Properties predicted by machine learning for possibly hypothetical materials.

trigonal InSiTe₃ (P3̄1m), F(Te) by ML-r2SCAN+rVV10 with HSE06 band edges (remark: further charges may be stable) → E(0/+) - E_VBM 1.0 eV
LaPt₅ on InAlP₂(001) by ML-r2SCAN with HSE06 band edges (remark: this method failed a lab check) → electron barrier height 1.2 eV
monoclinic BaGeO(TeO₃)₂ (C2) by ML-r2SCAN+rVV10 (remark: without LO-TO splitting) → maximum zone-center phonon frequency (no LO-TO splitting) 822 1/cm
a-Fe–Co–B (46 at.% Fe, 44 at.% Co and 10 at.% B) by ML-DFT-r2SCAN (remark: a learned potential made the glass; the modulus is about 15% above a fully relaxed glass's) → modulus of elasticity 161 GPa